According to ML-HSEsol, triclinic chromium tantalate (CrTaO4) [P-1, No. 2] (remark: without LO-TO splitting) has an ω_max(Γ) of 870 cm^-1.
According to ML-r²SCAN, a single Ga ↔ Sr site swap in orthorhombic Sr-Ga compound Sr2Ga3 [Fdd2, No. 43] (charge: 0) has an E_f (close antisite pair) of 2.61 eV.